Calculated results with some random noise added

monoclinic ZrO2, Si on Zr's site next to Y on Zr's site by approximate HSE06 -> charge-neutral pair binding energy 0.19 eV
cubic Sc2O3 (Ia-3), Al atom occupying a Sc site next to a vacant Sc site by approximate HSE06 -> binding energy with the Fermi level at mid-gap 0.13 eV
alpha-quartz SiO2 (P3221), substitutional Mg on the Si sublattice beside substitutional Ge on the Si sublattice by approximate HSE06 (remark: the host may rearrange around Mg_Si(0)) -> binding energy (positive if they attract) (between neutral defects) 0.06 eV
3C-SiC, P substituting for Si next to P replacing a Si atom by approximate HSE06 -> binding energy (positive if they attract) (between neutral defects) -1 eV
SiGe, ordered as zinc blende (the real alloy is random), antimony in place of one silicon atom paired with a hydrogen interstitial by approximate HSE06 (remark: Sb_Si–H_i can rearrange into a lower defect) -> binding energy of the complex formed via Sb_Si(+1) + H_i(+1) → Sb_Si–H_i(+2) -0.65 eV
orthorhombic Si2N2O, empty Si lattice site in the first coordination shell of F occupying one O site by approximate HSE06 (remark: the host may rearrange around F_O–v_Si(0); the host may rearrange around F_O(0); v_Si can rearrange into a lower defect) -> binding energy (positive if they attract) (between neutral defects) 5.78 eV
monoclinic HfO2 (P21/c), In on Hf's site next to interstitial F by approximate HSE06 (remark: In_Hf–F_i can rearrange into a lower defect; F_i can rearrange into a lower defect) -> pair binding energy for a Fermi level at the conduction band's bottom 0.16 eV
wurtzite AlN, Sc substituting for Al next to Zr replacing an Al atom by approximate HSE06 -> binding energy for E_F pinned at the conduction band's bottom 0.62 eV
zinc-blende GaAs, S_As substitution beside substitutional carbon on the arsenic sublattice by approximate HSE06 -> binding energy in the neutral charge state 1.67 eV
wurtzite ZnO, Na on Zn's site next to Si on Zn's site by approximate HSE06 (remark: a level of Na_Zn may be missing) -> pair binding energy for a Fermi level at the valence band's top 0.82 eV
zinc-blende ZnTe, Cl occupying one Te site as a nearest neighbour of the H interstitial by approximate HSE06 (remark: the host may rearrange around Cl_Te(-1)) -> complex binding energy with E_F at the conduction band's bottom 0.53 eV
zinc-blende ZnSe (F-43m), complex of Li at a Zn site and N at a Se site by approximate HSE06 (remark: the host may rearrange around Li_Zn–N_Se(+1)) -> binding energy associated with Li_Zn(-1) + N_Se(-1) + 3 h⁺ → Li_Zn–N_Se(+1) 0.35 eV
hexagonal GaN, O_N-V_Ga pair by approximate HSE06 -> stabilization energy of the pair in O_N(+1) + v_Ga(-2) → O_N–v_Ga(-1) 2.22 eV
β-Ga2O3 (C2/m), Be on Ga's site next to Mg on Ga's site by approximate HSE06 -> binding energy in the neutral charge state 0.43 eV
Hf0.5Zr0.5O2 in hafnia's polar orthorhombic form, with Hf and Zr in alternate (001) planes, Al on Hf's site next to Y on Zr's site by approximate HSE06 (remark: the host may rearrange around Al_Hf–Y_Zr(0)) -> energy released by the reaction Al_Hf(0) + Y_Zr(0) → Al_Hf–Y_Zr(0) 1.58 eV
hexagonal La2O3, 1NN complex of the H_i defect with a vacancy on the La sublattice by approximate HSE06 -> binding energy (positive if they attract) (Fermi level at mid-gap) 1.15 eV